| Compound | Space group | System | Functional | Remark | (1−/0) thermodynamic transition level above the valence band edge [eV] |
|---|---|---|---|---|---|
| BaLaAuSeS₂ | Cmcm | substitutional As impurity at the Se site | ML-hybrid DFT (HSE06) | further charges may be stable | 0.73 |